Surrogate-model predictions

cadmium telluride CdTe, (Hᵢ–Ba_Cd) defect complex / surrogate HSE06 / binding energy (positive if they attract) (Ba_Cd(0) + H_i(+1) → Ba_Cd–H_i(+1)): 0.26 eV